All results below come from a machine-learned surrogate that estimates what the named method would give; none is a calculation or measurement. Some random noise has been added.

As for La on the Sr sublattice paired with Mo substituting for Ti at nearest-neighbour distance in tetragonal SrTiO3, the binding energy (neutral pair relative to its separate neutral parts, positive if bound) with ML-predicted HSE06 comes out at about 2.4 eV.
What does ML-predicted r2SCAN give for the segregation energy (final minus initial energy as the dopant leaves the semiconductor interior for the best interface site) of In on a host lattice site placed at the VIr3-on-Ge(001) interface (remark: an idealized interface)? about -1.4 eV.
The ML-predicted HSE06 value of the neutral-pair binding energy for P substituting for Ge as a nearest neighbour of the Cr interstitial in SiGe is about 0.40 eV.
For the Ti_i defect added to a vacancy with one As on neighbouring lattice sites in germanium (remark: all defects neutral), ML-predicted HSE06 gives the incremental interstitial binding energy as about 3.3 eV.
At the ML-predicted r2SCAN level, the best-site segregation energy for the V3Pd/Si(111) heterointerface hosting interstitial Fe (remark: an idealized interface) is -2.4 eV.
For a cluster of one Sn and one In substituted next to a vacancy in Ge (Fd-3m) (remark: all defects neutral), the total binding energy at the ML-predicted HSE06 level of theory is 1.6 eV.
As for one Pd atom in an interstitial position bound to the vacancy-dopant cluster As3V in Si (Fd-3m), the neutral-interstitial binding energy with ML-predicted HSE06 comes out at 2.8 eV.
Question: For substitutional Na on the Mo site and an added Nb atom on top of the layer on neighbouring sites in monolayer MoS2, what is the neutral-pair binding energy (positive when the pair is more stable than its separate neutral parts) in ML-predicted HSE06? Answer: 7.4 eV.
